Estimates, from a fitted model

# ML-estimated band gap energy [eV]; ML-estimated Debye temperature θ_D [K]; ML-estimated compression modulus [GPa]; ML-estimated formation enthalpy [eV/at.]; ML-estimated rigidity [GPa]
Mn0.05Ca0.95O, 5.23 627 118 -3.22 77
Zn5.82GaPb0.18O8, 2.85 423 149 -1.84 48
Sr2ZnCo2(SO)2, 1.44 294 77 -1.71 42
Tc0.8Pd0.2O2, 0.60 492 205 -1.55 76
Ge0.98Mn0.02O2, 4.36 516 106 -1.95 62
K2Si2.82Se0.18SnO9, 5.57 502 82 -2.70 44
indium monoxide (InO), 1.75 274 93 -1.59 29
CuIn0.1Ga0.9Te2, 1.26 224 49.5 -0.36 24
ScPS4, 2.52 277 27.6 -1.10 16
KSmCdSe3, 2.43 184 28.6 -1.53 16
Rb2SCl6, 2.57 177 16.0 -1.18 8
Cs2SnSeO6, 3.98 243 34.6 -1.62 20
CuGa0.92In0.08S2, 2.35 342 88 -0.73 36
Fe0.3Zn0.7SiN2, 3.30 704 199 -0.95 100
NaZn2Al0.1Ga0.9O4, 3.63 418 102 -2.03 37
PrCsV4O12, 2.50 308 54 -2.64 23
HgBr0.5Cl0.5, 2.98 111 17.1 -0.60 7.6
K3MoClO4, 4.65 243 24.9 -2.20 12
Cs2V3O5F7, 3.00 230 22.5 -2.73 13
Gd1.38Sc0.62Se3, 1.04 242 71 -2.03 33
Rb3Er2Br9, 4.99 134 15.0 -2.15 7.9
LuInCu10SiSe10, 1.19 223 65 -0.51 23
Ba2Nd2O5, 4.46 319 97 -3.35 45
Li4CuW3O12, 2.70 413 107 -2.22 53